Estimates for ideal, clean interfaces

1. orthorhombic CrB (111)/InSe (0001) (P63/mmc) stack: estimated r2SCAN+rVV10 (remark: this method failed a lab check: work of separation) work of separation 0.64 J/m²
2. Pm-3m ScAl3(100) on P6/mmm LaGa2(10-12): estimated r2SCAN+rVV10 work of separation 1.92 J/m²
3. trigonal SrGeTeO6 (0001)/hexagonal BN (0001) stack: estimated r2SCAN+rVV10 work of separation 0.32 J/m²
4. cubic ThGe (100)/tetragonal IrO2 (100) stack: estimated r2SCAN+rVV10 work of separation 3.59 J/m²
5. cubic TbZn (110)/cubic Co2FeAl (110) stack: estimated r2SCAN+rVV10 work of separation 3.18 J/m²
6. tetragonal NbAs (101)/tetragonal CdSnAs2 (100) stack: estimated r2SCAN+rVV10 (remark: this method failed a lab check: work of separation) work of separation 1.72 J/m²
7. orthorhombic NiSi (001)/trigonal ZrS2 (0001) stack: estimated r2SCAN+rVV10 (remark: this method failed a lab check: work of separation) work of separation 0.88 J/m²
8. orthorhombic Al4CO4 (010)/rhombohedral CuGaO2 (01-12) stack: estimated r2SCAN+rVV10 work of separation 1.03 J/m²
9. tetragonal TaAs (103)/cubic Si (110) stack: estimated r2SCAN+rVV10 (remark: this method failed a lab check: work of separation) work of separation 1.77 J/m²
10. orthorhombic ScGe2 (010)/cubic NbRh3 (100) stack: estimated r2SCAN+rVV10 work of separation 4.85 J/m²
11. P4/nmm BaHBr(001) on Fm-3m KCl(110): estimated r2SCAN+rVV10 work of separation 0.22 J/m²
12. P63/mmc Ti3Al(10-10) on P63/mmc MnAs(10-10): estimated r2SCAN+rVV10 work of separation 2.99 J/m²
13. cubic PtAl (111)/cubic C (111) stack: estimated r2SCAN+rVV10 (remark: this method failed a lab check: work of separation) work of separation 3.93 J/m²
14. tetragonal ZrS (001)/cubic ZrB12 (100) stack: estimated r2SCAN+rVV10 work of separation 2.1 J/m²
15. TiN (001) in contact with CrB-structured YSi (111): estimated r2SCAN+rVV10 (remark: this method has passed no lab check, and failed one on pairs that react) work of separation 1.24 J/m²
16. P63/mmc Ti2GaC(0001) on Fm-3m CdF2(110): estimated r2SCAN+rVV10 (remark: this method failed a lab check: work of separation) work of separation 3.86 J/m²
17. hexagonal WC (10-10)/cubic HgF2 (111) stack: estimated r2SCAN+rVV10 (remark: this method failed a lab check: work of separation) work of separation 1.28 J/m²
18. hexagonal SrAg5 (0001)/tetragonal Sn (110) stack: estimated r2SCAN+rVV10 work of separation 1.66 J/m²
19. hexagonal Hf3Al3C5 (0001)/hexagonal Ta2GaC (0001) stack: estimated r2SCAN+rVV10 work of separation 3.9 J/m²
20. tetragonal Hf2Si (211)/cubic VH2 (110) stack: estimated r2SCAN+rVV10 work of separation 3.3 J/m²
21. Fm-3m Co(100) on Pm-3m Ti3InN(111): estimated r2SCAN+rVV10 work of separation 4.65 J/m²
22. hexagonal Tm (10-11)/tetragonal In (110) stack: estimated r2SCAN+rVV10 work of separation 2.39 J/m²
23. cubic Yb (111)/cubic CeO2 (111) stack: estimated r2SCAN+rVV10 (remark: this method failed a lab check: work of separation) work of separation 2.26 J/m²
24. hexagonal Cd (0001)/orthorhombic Ca2Al2O5 (010) stack: estimated r2SCAN+rVV10 (remark: this method failed a lab check: work of separation) work of separation 0.73 J/m²